{"compound": "Sc2Pd2CuZn", "space_group": "Ibam", "method": "ML-r2SCAN", "Im ε_inter at ħω = 0.5 eV": 84}
{"compound": "Pd4SnAu3", "space_group": "P2/m", "method": "ML-r2SCAN", "Im ε_inter at ħω = 0.5 eV": 63}
{"compound": "CsIn2Sb2", "space_group": "Immm", "method": "ML-r2SCAN+rVV10", "Im ε_inter at ħω = 0.5 eV": 4.6}
{"compound": "CaPdGaSi2", "space_group": "I-4m2", "method": "ML-r2SCAN", "Im ε_inter at ħω = 0.5 eV": 18.6}
{"compound": "ThOs4B4", "space_group": "I4_1/acd", "method": "ML-r2SCAN", "Im ε_inter at ħω = 0.5 eV": 16.7}
{"compound": "Cu2Au4Ge", "space_group": "Cmmm", "method": "ML-r2SCAN", "Im ε_inter at ħω = 0.5 eV": 88}
{"compound": "Ca2Fe3InSn4", "space_group": "P-4m2", "method": "ML-r2SCAN", "Im ε_inter at ħω = 0.5 eV": 42.1}
{"compound": "Pt5AgSi", "space_group": "P4/mmm", "method": "ML-r2SCAN", "Im ε_inter at ħω = 0.5 eV": 79}
{"compound": "Sc5Si3S", "space_group": "P63/mcm", "method": "ML-r2SCAN", "Im ε_inter at ħω = 0.5 eV": 35.2}
{"compound": "Rh5GaSe", "space_group": "P4/mmm", "method": "ML-r2SCAN", "Im ε_inter at ħω = 0.5 eV": 76}
{"compound": "Nb2WCa2", "space_group": "P4/mbm", "method": "ML-r2SCAN", "Im ε_inter at ħω = 0.5 eV": 47}
{"compound": "Ni2Pd3Ga4", "space_group": "C2/m", "method": "ML-r2SCAN", "Im ε_inter at ħω = 0.5 eV": 60}